# A fitted model's guesses for real and hypothetical materials

BaAuIn2Ga (Imm2) | ML-r²SCAN | interband ε2 (2 eV) 18.1
Ca3Cd2In4O11 (Cmm2) | ML-r²SCAN+rVV10 | density 6.07 g/cm³
Co3Ni3Pt8 (C2/m) | ML-r²SCAN | states at Fermi level 0.80 per eV per atom
EuY2ZrIn5Pt (P4/mmm) | ML-r²SCAN | interband ε2 (1.25 eV) 28.2
CuPbAsSe4 (Imma) | ML-r²SCAN | lowest plasma frequency 1.83 eV
PbInAsO4 (P-1) | ML-HSEsol | predicted least direct gap 3.67 eV
K2HCl (P2_1/c) | ML-r²SCAN+rVV10 | transverse sound speed 2.36 km/s
Ca2InB2 (Cmmm) | ML-r²SCAN | longitudinal sound speed 5.59 km/s